Formula; Symmetry; System; Functional; Result
SrNa2SnS4; I222; (010) surface; ML-DFT (r2SCAN); ionization energy 6.14 eV
ZnMg5Cr; P4/mmm; -; ML-DFT (r2SCAN); Drude plasma frequency 4.90 eV